# Approximate values from a learned model for known or invented materials

Sc8Ge3Te4S (R-3m) | ML-r2SCAN+rVV10 | N(E_F): 0.319 per eV per atom